Machine-learning estimates, not calculations

| crystal | space group | system | method | remark | result |
|---|---|---|---|---|---|
| wurtzite GaN | - | Si_N-I_N associate | surrogate DFT-HSE06 | - | complex binding energy for I_N^0 + Si_N^- -> (I_N–Si_N)^- (positive = bound) 0.52 eV |
| GaP | F-43m | S migration by the interstitial mechanism, zinc-blende, charge +2 | surrogate DFT-r2SCAN | - | migration barrier 1.4 eV |
| HfO2 | Pca21 | Sr on Hf's site next to interstitial Fe | ML-estimated DFT-HSE06 | shallow levels aren't counted | charge-state transition level (2+/+) referenced to the VBM 1.31 eV |
| 4H-SiC | - | Sc_i migration, charge state +3 | ML-predicted DFT-HSE06 | - | migration barrier 2.31 eV |
| monoclinic ZrO2 | - | Li_i-In_Zr associate | surrogate DFT-HSE06 | - | complex binding energy for neutral pair from neutral constituents (positive = bound) 4.94 eV |
| diamond cubic Si | - | H_i-Cr_i associate | surrogate DFT-HSE06 | - | complex binding energy for EF at midgap (positive = bound) 1.16 eV |
| alpha-Al2O3 | - | Na_i-Cu_i associate | estimated DFT-HSE06 | shallow levels aren't counted | charge-state transition level (4+/3+) referenced to the VBM 0.46 eV |
| monoclinic Ga2O3 | - | Be_i-In_Ga associate | estimated DFT-HSE06 | - | complex binding energy for In_Ga^0 + Be_i^0 -> (In_Ga–Be_i)^0 (positive = bound) 0.19 eV |
| diamond (C) | - | Be_i-N_C associate | surrogate DFT-HSE06 | - | complex binding energy for neutral pair from neutral constituents (positive = bound) 2.61 eV |
| α-quartz GeO2 | - | v_Ge-Ti_Ge associate | estimated DFT-HSE06 | - | complex binding energy for Ti_Ge^0 + v_Ge^- -> (Ti_Ge–v_Ge)^- (positive = bound) 1.62 eV |